Estimates, from a fitted model

Columns: ML-estimated band gap [eV]; ML-estimated volume per atom [Å³]; ML-estimated ε_0
Ag<sub>2</sub>InAlTe<sub>4</sub> = 1.53, 31.1, 10
Hf0.97K0.03S2 = 1.98, 22.7, 24
H<sub>2</sub>Zr<sub>0.96</sub>Hf<sub>0.04</sub>N<sub>2</sub> = 3.04, 9.77, 23
BaFe<sub>4</sub>Sb<sub>2</sub>O<sub>12</sub> = 1.92, 12.30, 16
Cs₅GdGe₄Hg₆S₁₈ = 2.73, 28.1, 11
Sn0.5Ge0.5Se = 0.95, 24.9, 25
KAlTe<sub>2</sub>O<sub>6</sub> = 4.29, 15.32, 10
Ga<sub>1.9</sub>Sn<sub>0.1</sub>O<sub>3</sub> = 4.92, 10.67, 12
Na<sub>2</sub>Cd<sub>3</sub>(SO<sub>3</sub>)<sub>4</sub> = 4.85, 14.12, 8
Ca<sub>0.101</sub>Ba<sub>0.909</sub>AgSb = 0.74, 30.4, 20
K<sub>4</sub>(SbS<sub>5</sub>)<sub>3</sub> = 2.23, 27.2, 11
NaNb2PO10 = 3.32, 14.30, 16
TeS = 1.38, 27.7, 19
GeTe0.97Se0.03 = 0.66, 27.1, 100
SrAgOI = 2.83, 24.4, 11
BaY<sub>2</sub>NiSe<sub>5</sub> = 1.00, 25.0, 18